Surrogate-model predictions

We ran estimated r²SCAN+rVV10 on Pnma PdSi(011) on P6/mmm ScB2(11-20) and found that its work of separation is 4 J/m². When rhombohedral BiAlO3(11-20) with a rhombohedral RbIO3(11-20) overlayer is calculated with estimated r²SCAN+rVV10, the work of separation is 0.9 J/m². We ran estimated r²SCAN+rVV10 on tetragonal SnO2(110) with an orthorhombic PtGe2(101) overlayer (remark: this method failed a lab check: work of separation) and found that its work of separation is 1.37 J/m². We ran estimated r²SCAN+rVV10 on TiSi2(111) [Fddd] with a tetragonal Nb5Te4(110) overlayer and found that its work of separation is 0.95 J/m². We ran estimated r²SCAN+rVV10 on cubic KMgH3(110) with an orthorhombic LaRhO3(100) overlayer and found that its work of separation is 2.93 J/m². When Fm-3m HfC(100) on Cmcm HfSi2(010) is calculated with estimated r²SCAN+rVV10, the work of separation is 2.78 J/m². We ran estimated r²SCAN+rVV10 on tetragonal Pd4Se(001) with a hexagonal Os(10-10) overlayer and found that its work of separation is 4.34 J/m². When cubic RbAu(110) with a tetragonal CuInSe2(110) overlayer is calculated with estimated r²SCAN+rVV10, the work of separation is 0.7 J/m². When orthorhombic W2C(010) with a cubic AcH2(110) overlayer is calculated with estimated r²SCAN+rVV10, the work of separation is 2.16 J/m². When I41/amd YSi2(001) on Fm-3m Co2FeAl(110) is calculated with estimated r²SCAN+rVV10, the work of separation is 3.08 J/m². We ran estimated r²SCAN+rVV10 on Pnma Pt2Ge3(201) on P6/mmm SrPd5(10-10) and found that its work of separation is 3.33 J/m². We ran estimated r²SCAN+rVV10 on hexagonal NbAu2(10-10) with a cubic Pb(100) overlayer and found that its work of separation is 2.37 J/m². When hexagonal ZrB2(11-20) with a monoclinic CoGe(110) overlayer is calculated with estimated r²SCAN+rVV10, the work of separation is 4.25 J/m². We ran estimated r²SCAN+rVV10 on TiAl(101) on TaSi2(0001) (C40 structure) (remark: this method has passed no lab check, and failed one on pairs that react) and found that its work of separation is 4.32 J/m². We ran estimated r²SCAN+rVV10 on cubic VTc(110) with an orthorhombic TiB(101) overlayer and found that its work of separation is 4.72 J/m². We ran estimated r²SCAN+rVV10 on orthorhombic Zr3AlN(001) with a hexagonal TaB2(10-12) overlayer and found that its work of separation is 3.71 J/m².